These calculated values have been blurred a little, so none is exact

With approximate DFT-HSE06, we obtain for the complex formed by an O vacancy defect and a H interstitial defect in α-quartz SiO2 (P3221, No. 154) a binding energy E_b (energy released on pairing) for neutral pair from neutral constituents of 1.13 eV.

With approximate DFT-HSE06, we obtain for the complex formed by a substitutional S impurity at the O site and interstitial Ga in beta-Ga2O3 (remark: S_O–Ga_i(+3) may not be converged) a binding energy E_b (energy released on pairing) for S_O× + Ga_i••• → (S_O–Ga_i)••• of 0.66 eV.

Calculations on the complex formed by a substitutional C impurity at the N site and a substitutional Li impurity at the Al site in w-AlN with approximate DFT-HSE06 (remark: C_N–Li_Al(+3) can rearrange into a lower defect; C_N–Li_Al(+2) has rearranged away from the named sites; C_N–Li_Al can rearrange into a lower defect) yield a charge-state transition level (2+/3+) referenced to the VBM of 1.19 eV.

Calculations on migration of the Ag interstitial in cubic GaSb (F-43m, No. 216) (zinc-blende, q = +1) with approximate DFT-r2SCAN yield a 3D migration energy barrier E_m of 0.28 eV.

With approximate DFT-HSE06, we obtain for the complex formed by a substitutional B impurity at the Si site and a substitutional Ge impurity at the Si site in 4H-SiC a binding energy E_b (energy released on pairing) for B_Si′ + Ge_Si× → (B_Si–Ge_Si)′ of -0.18 eV.

Calculations on the complex formed by a substitutional Al impurity at the Hf site and a substitutional Ta impurity at the Hf site in polar orthorhombic HfO2 (Pca21, No. 29) with approximate DFT-HSE06 (remark: some electrons of Al_Hf–Ta_Hf(-5) may be the host's own; Al_Hf–Ta_Hf(-5) may not be converged; some electrons of Al_Hf–Ta_Hf(-6) may be the host's own; Al_Hf–Ta_Hf(-6) may not be converged) yield a charge-state transition level (6-/5-) referenced to the VBM of 6.18 eV.

With approximate DFT-r2SCAN, we obtain for migration of the H interstitial in hexagonal WS2 (P63/mmc, No. 194) (bulk 2H, q = +1) a 2D migration barrier in the (0 0 1) plane of 0.09 eV.

With approximate DFT-r2SCAN, we obtain for Sn migration by the interstitial mechanism in CaF2 (Fm-3m) (fluorite-type, charge +2) (remark: r2SCAN's barrier changed by -0.37 eV from the smaller supercell to the larger, so it may not be converged in the cell's size) a 3D migration energy barrier E_m of 2.51 eV.

With approximate DFT-HSE06, we obtain for Mo on In's site next to Sn on In's site in bixbyite In2O3 (Ia-3) a binding energy E_b (energy released on pairing) for Mo_In•• + Sn_In• → (Mo_In–Sn_In)••• of -0.95 eV.

With approximate DFT-HSE06, we obtain for the complex formed by a substitutional Mg impurity at the Hf site and a H interstitial defect in monoclinic HfZrO4 (Pc, No. 7) (ordered mixed crystal) (remark: the host may rearrange around Mg_Hf–H_i(+2); a lower state of Mg_Hf–H_i(+2) may be missing; the host may rearrange around Mg_Hf(+1); a lower state of Mg_Hf(+1) may be missing) a binding energy E_b (energy released on pairing) for Mg_Hf• + H_i• → (Mg_Hf–H_i)•• of 0.82 eV.

Calculations on the complex formed by a substitutional Al impurity at the Ga site and a substitutional Li impurity at the Ga site in wurtzite GaN (P63mc, No. 186) with approximate DFT-HSE06 yield a binding energy E_b (energy released on pairing) for Al_Ga× + Li_Ga× → (Al_Ga–Li_Ga)× of -0.13 eV.

Calculations on the complex formed by a substitutional C impurity at the Al site and a substitutional Mg impurity at the Al site in alpha-Al2O3 with approximate DFT-HSE06 yield a binding energy E_b (energy released on pairing) for E_F at midgap of 0.97 eV.